LaSc0.25Ga0.75O3/CaHfO3, strained to LaGaO3 (001)
functional: an ML model of a dielectric-dependent hybrid + SOC
remark: this method failed a lab check
electron barrier from the first layer into the second: -0.1 eV

K2 Sb2 Zr1 in Ibam, (010)-oriented surface
functional: ML-r²SCAN
surface energy: 0.2 J/m2

Hf1 Si3 Ti2 in P-3m1
functional: ML-r²SCAN
phonon-limited resistivity at 300 K: 21 μΩ cm

Ca2 O8 Te1 W1 in Pnc2
functional: ML-r²SCAN
predicted band gap: 3.4 eV

La3BiS6 in Cmc21
functional: ML-r²SCAN
mean electron mass: 1.4 m_e

Rb2Ni2(SO4)3 langbeinite
functional: ML-r²SCAN+U
mean electron mass: 34 m_e

Ga0.75In0.25P/Zn0.875Mg0.125S0.375Se0.5Te0.125, strained to GaAs (001)
functional: ML-HSE06 + SOC
remark: this method failed a lab check
hole barrier from the first layer into the second: 0.5 eV

amorphous Sn1O1.71N0.19 on monolayer WS2
functional: ML-r²SCAN with hybrid band edges
remark: a learned potential made the glass; this method failed a lab check
electron barrier: -1.5 eV

Mg1 O8 V6 in Fm-3m, neutral v_Mg defect, under magnesium-rich conditions
functional: ML-r²SCAN
defect formation energy: 2.9 eV

Mg2 N3 V1 in Cmc21, H_i defect
functional: ML-r²SCAN with HSE06 band edges
remark: further charges may be stable
transition level above valence band (+1/0): 2.3 eV

KBaP3O9·3H2O in P-1
functional: ML-r²SCAN
mean electron mass: 0.5 m_e

amorphous SiO2 gate dielectric on InAs
functional: ML-r²SCAN with hybrid band edges
remark: a learned potential made the glass; this method failed a lab check
electron barrier: 5.1 eV

Ir (111)/Co-ended CoSi (111)
functional: ML-r²SCAN+rVV10
remark: this method failed a lab check
work of separation: 4.1 J/m²

Hf1 La2 N10 Th7 in I4cm, N diffusion via vacancies, path: the easiest
functional: ML-r²SCAN on a learned potential's paths
migration barrier: 2.3 eV

Ca1 Cu1 S3 Sr1 in P4mm, (100)-oriented surface
functional: ML-RPBE
adsorption energy of H by RPBE: -0.4 eV

largely disordered BaW on amorphous HfO2 with 4.5 O/nm² between them
functional: ML-r²SCAN
remark: a learned potential made the glass
unrelaxed work of separation: 2.6 J/m²

K (110)/Sc2O3 (110)
functional: ML-r²SCAN+rVV10
remark: this method failed a lab check
work of separation: 0.5 J/m²

BiGaO3/KTaO3, strained to PbSnO3 (001)
functional: an ML model of a dielectric-dependent hybrid + SOC
remark: this method failed a lab check
electron barrier from the first layer into the second: 0.0 eV

LaGa0.25Al0.75O3/KNb0.5Ta0.5O3, strained to KTaO3 (001)
functional: an ML model of a dielectric-dependent hybrid + SOC
remark: this method failed a lab check
electron barrier from the first layer into the second: -2.3 eV

Zr–Ga–Sb–Te glass (27 at.% Zr, 21 at.% Ga, 7 at.% Sb and 45 at.% Te)
functional: ML-r²SCAN+rVV10
remark: a learned potential made the glass
formation energy: -0.4 eV/atom

Tl2Sn2NpS6 in C2/m
functional: ML-r²SCAN
mean electron mass: 7 m_e

TaPt2S3 bilayer
functional: ML-r²SCAN+rVV10
remark: this method failed a lab check
work of separation: 0.40 J/m²

Ti-Mg-O-N glass (cation ratio Ti:Mg = 66:34, N/(N+O) = 0.19)
functional: ML-r²SCAN with HSE06's shift
remark: a learned potential made the glass; this method failed a lab check
predicted Tauc gap: 3.6 eV

As4 Ga1 Hg1 Sc1 Sn1 in P-421m, (102)-oriented surface
functional: ML-r²SCAN
ionization energy: 5.1 eV